We used a machine-learned model to estimate what the named method would give for every value below; these are not calculations or measurements. Some random noise has been added.

Modelling the Al3Sc(111)/IrO2(110) (rutile structure) boundary decorated with N at 6.7 atoms per nm² (remark: this method has passed no lab check, and failed one on pairs that react) with surrogate r2SCAN+rVV10, one finds that the work of separation is 4.3 J/m².
With exchange and correlation described by surrogate r2SCAN+rVV10, the relaxed work of separation (cost per unit area of detaching the film, with the impurity on the more favourable face) for rock salt-type HfC(001) covered first with 0.31 ML of Si and then with Fe(110) (remark: this method has passed no lab check, and failed one on pairs that react) is 2.6 J/m².
For the interface between CoAl(110) and WSi-ended W5Si3(110) (W5Si3 structure) containing F impurities at 1.2e15 cm⁻² (remark: not checked against measurements), the work of separation after relaxation expected from surrogate r2SCAN is 0.5 J/m2.
Applied to the Pt(001)/tetragonal zirconia-type ZrO2(001) junction incorporating O impurities at 1.4e15 cm⁻² (remark: not checked against measurements), surrogate r2SCAN gives the relaxed interfacial work of separation as 0.1 J/m².
Modelling the Cu(111)/LiF(110) (rock salt structure) junction incorporating O at 4.5 atoms per nm² (remark: this method failed a lab check: a work of adhesion's change between two substrates) with surrogate r2SCAN+rVV10, one finds that the relaxed work of separation (impurity left on the energetically preferred surface) is 0.6 J/m².
Estimated relaxed separation energy per unit area for Cu(001) on ZrN(001) (rock salt structure) with 8.4e14 atoms/cm² of H where the two meet (remark: not checked against measurements) (surrogate r2SCAN): 1.2 J/m2.
In the surrogate r2SCAN+rVV10 description of Sb(0001) on B-ended ScB2(11-21) (aluminium diboride structure) with 2.33 ML of Cl where the two meet (remark: this method has passed no lab check, and failed one on pairs that react), the relaxed work of separation (cost per unit area of detaching the film, with the impurity on the more favourable face) is about 0.9 J/m².
In the case of an overlayer of Sb(0001) on Mo-ended cubic perovskite-type SrMoO3(001) with 1.71 ML of F at the buried interface (remark: not checked against measurements), the relaxed work of separation (impurity left on the energetically preferred surface) from surrogate r2SCAN is 0.2 J/m2.
[surrogate r2SCAN+rVV10] The work of adhesion (energy per area to part the interface into relaxed surfaces, leaving the impurity where the energy is lower) for the Rh(001)-on-SiO2(0001) (quartz structure) interface carrying S at 12.6 atoms per nm² (remark: this method failed a lab check: a work of adhesion's change between two substrates) is 0.4 J/m2.
For the relaxed work of adhesion for the Bi(0001)/La2O3(0001) (A-type sesquioxide structure) interface with 1.2e15 atoms/cm² of Cr (remark: not checked against measurements), the surrogate r2SCAN value is about 1.1 J/m².
